Machine-learning estimates, not calculations

Task: estimate the ML-predicted r²SCAN+rVV10 result for a Pt (111) [Fm-3m]/VN (100) [Fm-3m] junction.
Answer: interfacial work of separation 2.61 J m⁻²